Ga (010)/Si-terminated Mo5Si3 (110) / ML-r²SCAN+rVV10 (remark: this method failed a lab check) / work of separation 2.3 J/m²
Pb(001) on V-ended V2AlC(0001) (211 MAX structure) / ML-r²SCAN+rVV10 (remark: this method failed a lab check) / work of separation 2.6 J/m²
Ir (111)/Mo2C (101) / ML-r²SCAN+rVV10 (remark: this method failed a lab check) / work of separation 4.5 J/m²
Ag (001)/W-terminated W2B (001) / ML-r²SCAN+rVV10 (remark: this method failed a lab check) / work of separation 3.1 J/m²
Y (0001)/Li-terminated LiAlO2 (101) / ML-r²SCAN+rVV10 (remark: this method failed a lab check) / work of separation 1.3 J/m²
Ru (0001)/N-terminated Ta2N (−12−11) / ML-r²SCAN+rVV10 (remark: this method failed a lab check) / work of separation 4.2 J/m²
Pt (111)/Ta3N5 (110) / ML-r²SCAN+rVV10 (remark: this method failed a lab check) / work of separation 2.0 J/m²
Cu(111) on NaTaO3(120) (orthorhombic perovskite structure) / ML-r²SCAN+rVV10 (remark: this method failed a lab check) / work of separation 0.7 J/m²
Cu(001) on Sr-ended SrZrO3(010) (orthorhombic perovskite structure) / ML-r²SCAN+rVV10 (remark: this method failed a lab check) / work of separation 1.0 J/m²
Rh (001)/W5Si3 (101) / ML-r²SCAN+rVV10 (remark: this method failed a lab check) / work of separation 5.3 J/m²
Ga (010)/BeO (10−10) / ML-r²SCAN+rVV10 (remark: this method failed a lab check) / work of separation 0.4 J/m²
Be(0001) on LaAlO3(10−14) (rhombohedral perovskite structure) / ML-r²SCAN+rVV10 (remark: this method failed a lab check) / work of separation 1.2 J/m²
V (110)/LaInO3 (100) / ML-r²SCAN+rVV10 (remark: this method failed a lab check) / work of separation 3.6 J/m²
Nb (110)/YOF (0001) / ML-r²SCAN+rVV10 (remark: this method failed a lab check) / work of separation 0.6 J/m²
Sn (100)/Y2SiO5 (001) / ML-r²SCAN+rVV10 (remark: this method failed a lab check) / work of separation 0.7 J/m²
Ir (001)/Al-terminated V2AlC (0001) / ML-r²SCAN+rVV10 (remark: this method failed a lab check) / work of separation 5.5 J/m²
Re(0001) on B-ended MoB2(0001) (rhombohedral MoB2 structure) / ML-r²SCAN+rVV10 (remark: this method failed a lab check) / work of separation 4.8 J/m²
Cu (111)/TiN (001) / ML-r²SCAN+rVV10 (remark: this method failed a lab check) / work of separation 1.9 J/m²
TiN(001) on Y2SiO5(−111) (X2 oxyorthosilicate structure) / ML-r²SCAN+rVV10 (remark: this method failed a lab check) / work of separation 1.2 J/m²
Nb(110) on MgCO3(10−14) (calcite structure) / ML-r²SCAN+rVV10 (remark: this method failed a lab check) / work of separation 0.8 J/m²
Cr (110)/CdF2 (111) / ML-r²SCAN+rVV10 (remark: this method failed a lab check) / work of separation 1.6 J/m²
Al (111)/MgWO4 (010) / ML-r²SCAN+rVV10 (remark: this method failed a lab check) / work of separation 0.6 J/m²
NiAl(110) on IrSi(010) (MnP structure) / ML-r²SCAN+rVV10 (remark: this method failed a lab check) / work of separation 3.5 J/m²
Cr (110)/YF3 (010) / ML-r²SCAN+rVV10 (remark: this method failed a lab check) / work of separation 0.6 J/m²